crystal & space group & theory & result \\
\hline
KCrO2 & R-3m & ML-r2SCAN+U shifted to the HSE06 gap & refractive index at 589 nm (across c) 2.0 \\
Al$_2$GeSe & Pnn2, No. 34 & ML-r²SCAN & vibrational free energy (600 K) -124 meV/atom \\
Ce$_2$S$_5$Th & Pnma, No. 62 & ML-r2SCAN+rVV10 & electron density of states mass 0.9 m_e \\
CTa$_2$Te & P6$_3$/mmc, No. 194 & ML-r²SCAN & interband ε2 (2 eV) 17 \\